Predictions of a model fitted to DFT for possibly hypothetical materials (not simulated directly)

triclinic AuSbCl6 (P-1, no. 2) | ML-HSE06 hybrid DFT | predicted Eg 2.05 eV
orthorhombic CsMnF3 (cesium manganese fluoride) (Imma, no. 74) | ML-HSE06 hybrid DFT | predicted Eg 5.58 eV
monoclinic C10H17N5O5 (P21, no. 4) | ML-HSE06 hybrid DFT | predicted Eg 5.15 eV
triclinic Rb3InSb2 (rubidium indium antimonide) (P1, no. 1) | ML-G0W0 with spin-orbit coupling | predicted Eg 1.36 eV
hexagonal SrHfN2 (strontium hafnium nitride) (P63/mmc, no. 194) | ML-HSE06 hybrid DFT | predicted Eg 1.28 eV
tetragonal H15C15Br3Cl2O10 (P-42c, no. 112) | ML-G0W0 with spin-orbit coupling | predicted Eg 6.21 eV
Cs2Ca5B4N8 (C2/c) | ML-HSE06 hybrid DFT | predicted Eg 3.46 eV
monoclinic K12V4O15(O2) (Pm, no. 6) | ML-HSE06 hybrid DFT | predicted Eg 4.47 eV
monoclinic Cs6HfV4Se6S2O7 (P21/m, no. 11) | ML-HSE06 hybrid DFT | predicted Eg 2.14 eV
orthorhombic Y2OTe2 (Ibam, no. 72) | ML-HSE06 hybrid DFT | predicted Eg 0.51 eV
Sr4Mg8Sb6O27 (C2/c) | ML-HSE06 hybrid DFT | predicted Eg 4.49 eV
LaCrO3 (Imma) | ML-HSE06 hybrid DFT | predicted Eg 4.29 eV
monoclinic Cu2Si3AuS6 (P2/c, no. 13) | ML-HSE06 hybrid DFT | predicted Eg 1.72 eV
monoclinic Cu2HgSiTe3S (Cm, no. 8) | ML-GW (G0W0 from HSE06) | predicted Eg 0.81 eV
rhombohedral SrRuF6 (strontium ruthenium fluoride) (R-3, no. 148) | ML-HSE06 hybrid DFT | predicted Eg 2.44 eV
monoclinic Y6Sb3As2P (C2/m, no. 12) | ML-HSE06 hybrid DFT | predicted Eg 0.00 eV